Surrogate-model predictions

Calculations on BeO(10-10)/BiSe<sub>2</sub>(10-1) with ML-r²SCAN+rVV10 yield an ideal work of separation of 0.5 J/m2. With ML-r²SCAN+rVV10, we obtain for Zr(10-10)/Nb<sub>3</sub>Si<sub>2</sub>(100) an ideal work of separation of 4.1 J/m2. Calculations on P63/mmc Tb(0001) on Im-3m Ta(111) with ML-r²SCAN+rVV10 yield an ideal work of separation of 3.6 J/m2. With ML-r²SCAN+rVV10, we obtain for Al(111) on top of TeO<sub>2</sub>(101) (remark: this method failed a lab check: a work of adhesion's change between two substrates) an ideal work of separation of 2.5 J/m2. With ML-r²SCAN+rVV10, we obtain for LaScO<sub>3</sub>(001)/ilmenite-type CaSnO<sub>3</sub>(10-14) an ideal work of separation of 2.2 J/m2. With ML-r²SCAN+rVV10, we obtain for MgH<sub>2</sub>(110)/BaZnF<sub>4</sub>(010) an ideal work of separation of 0.6 J/m2. Calculations on AgMg(110) on top of B-terminated VB<sub>2</sub>(0001) with ML-r²SCAN+rVV10 (remark: this method has passed no lab check, and failed one on pairs that react) yield an ideal work of separation of 2.7 J/m2. Calculations on Nb(110)/TaVO<sub>5</sub>(010) with ML-r²SCAN+rVV10 (remark: this method failed a lab check: work of separation) yield an ideal work of separation of 2.3 J/m2.